Rough figures, taken from calculations and perturbed at random

crystal	space group	system	theory	remark	result
4H-SiC	-	Be_Si–Ga_Si complex	approximate DFT-HSE06	-	E_bind for E_F at the VBM (isolated defects minus complex) 0.43 eV
ordered Hf0.5Zr0.5O2	No. 7	Al_Zr–F_O complex, ordered alloy	approximate DFT-HSE06	-	acceptor ionization energy (-1/0) 5.55 eV
baddeleyite-type HfO2	-	Al_Hf–Zr_Hf complex	approximate DFT-HSE06	the host may rearrange around Al_Hf–Zr_Hf(+1); the host may rearrange around Al_Hf(+1)	E_bind for Al_Hf (q = +1) + Zr_Hf (q = 0) → (Al_Hf-Zr_Hf) (q = +1) (isolated defects minus complex) -0.1 eV